At the ML model of the study of adsorption in HSE06 (starting from r2SCAN's structures) level, the (110) facet of RhV₈ (space group I4/mmm) shows an adsorption energy of H by HSE06 of -1.2 eV.
At the ML-r²SCAN level, the (001) facet of Fe₃IrPd₂ (space group P4/mmm) shows an adsorption energy of NH2 by r2SCAN of -0.4 eV.
According to ML-RPBE, the (111̄) facet of Rh₂Ti₃Se₇Te (space group Cm) has an adsorption energy of CH3 by RPBE of 0.7 eV.
At the ML-RPBE level, the (101̄1) facet of Ni₇P₄ (space group P6̄m2) shows an adsorption energy of N by RPBE of 0.7 eV.
At the ML-RPBE level, the (001) surface of Ba3Sr2Ag (space group Immm) shows an adsorption energy of H by RPBE of -0.5 eV.
At the ML-r²SCAN level, the (121) surface of V3B4 (space group Immm) shows an adsorption energy of NH3 by r2SCAN of -1.2 eV.
According to ML-r²SCAN, the (110) facet of K₃TaSe₄ (space group I4̄3m) has an adsorption energy of H by r2SCAN of 1.1 eV.
According to ML-RPBE, the (111) facet of PtGa₂ (space group Fddd) has an adsorption energy of Cl by RPBE of -0.8 eV.
At the ML-r²SCAN level, the (0001) surface of La3Zr6Nb12In5 (space group P63/mmc) shows an adsorption energy of H by r2SCAN of -1.1 eV.
According to ML-RPBE, the (021) facet of Ta₂V₃B₆ (space group Cmmm) has an adsorption energy of H by RPBE of -0.8 eV.
At the ML-r²SCAN level, the (130) facet of Zr₈Ta₃Si₂N₈ (space group Cmcm) shows an adsorption energy of H by r2SCAN of -1.1 eV.
According to ML-RPBE, the (0001) facet of Mg₃Rh₄Sb (space group R3̄m) has an adsorption energy of S by RPBE of -1.7 eV.
According to ML-RPBE, the (101̄2) facet of SmCo₄B (space group P6/mmm) has an adsorption energy of H by RPBE of -0.7 eV.
At the ML-RPBE level, the (101) surface of SNi2Ge2 (space group I4/mmm) shows an adsorption energy of C by RPBE of 3.5 eV.
At the ML-RPBE level, the (100) surface of Os4SnSi3 (space group P21) shows an adsorption energy of OH by RPBE of -0.2 eV.
At the ML model of the study of adsorption in HSE06+D4 (starting from r2SCAN's structures) level, the (122) facet of CaYGe₂ (space group Amm2) shows an adsorption energy of CO by HSE06+D4 of -1.1 eV.
At the ML-RPBE level, the (01-18) surface of YRuO4 (space group R-3m) shows an adsorption energy of O by RPBE of 2.2 eV.
According to ML-RPBE, the (100) facet of Ba₂ScTeO₆ (space group Fm3̄m) has an adsorption energy of H by RPBE of -0.4 eV.
According to ML-r²SCAN, the (013) surface of Sc5Ta2N8 (space group Immm) has an adsorption energy of O by r2SCAN of -0.6 eV.
At the ML-r²SCAN level, the (010) facet of BiRh₂Ba₃ (space group Pc) shows an adsorption energy of CO by r2SCAN of -2.2 eV.
At the ML-RPBE level, the (111) facet of YIr₃B (space group Pm3̄m) shows an adsorption energy of N by RPBE of -0.9 eV.
According to ML-r²SCAN, the (110) facet of triiron phosphide (space group Pnma) has an adsorption energy of O by r2SCAN of -0.7 eV.
At the ML-RPBE level, the (010) facet of HfNbO₄ (space group P2₁/c) shows an adsorption energy of H by RPBE of 0.1 eV.
At the ML-RPBE level, the (123) facet of Ni₈ZnGe₂ (space group Immm) shows an adsorption energy of N by RPBE of -0.1 eV.
At the ML-RPBE level, the (110) facet of Mn₂ZrSi (space group Fm3̄m) shows an adsorption energy of C by RPBE of 1.1 eV.
According to ML-RPBE, the (110) facet of La₂Rh₃Al₅ (space group Ibam) has an adsorption energy of O by RPBE of -1.9 eV.
According to an ML model of the study of adsorption in HSE06+D4 (starting from r2SCAN's structures), the (210) facet of VNiSi (space group Pnma) has an adsorption energy of Cl by HSE06+D4 of -1.7 eV.
At the ML-RPBE level, the (101) surface of C15H7NO3 (space group P21) shows an adsorption energy of H by RPBE of 0.1 eV.
According to ML-RPBE, the (111) surface of LaAu2Al4 (space group Pnma) has an adsorption energy of OH by RPBE of -1.5 eV.
At the ML model of the study of adsorption in HSE06 (starting from r2SCAN+rVV10's structures) level, the (010) facet of K₃Cu₈Se₆ (space group C2/m) shows an adsorption energy of S by HSE06 of 0.1 eV.
At the ML-r²SCAN level, the (112) facet of Re₂RuZn₂P₃ (space group I4mm) shows an adsorption energy of Cl by r2SCAN of -1.5 eV.
According to ML-r²SCAN, the (001) facet of TlCu₄Se₃ (space group P4/mmm) has an adsorption energy of N by r2SCAN of 2.6 eV.